Surrogate-model predictions

a film of bcc sodium (100) on hexagonal molybdenum ditelluride (0001) was studied in ML-predicted r2SCAN+rVV10 (remark: this method failed a lab check: work of separation), where its work of separation equals 0.6 J/m².